| Formula | Method | Remark | Energy of formation ΔE_f [eV/atom] |
|---|---|---|---|
| amorphous As7Ge6Sb35Te52 | ML-r2SCAN+rVV10 | a learned potential made the glass | 0.03 |
| B35Co48Fe11Ga6 glass | ML-r2SCAN | a learned potential made the glass | -0.04 |
| amorphous Al0.88La0.1Ti0.02O1.51 | ML-r2SCAN+rVV10 | a learned potential made the glass | -3.30 |
| amorphous Ge14Se77Si9 | ML-r2SCAN+rVV10 | a learned potential made the glass | -0.17 |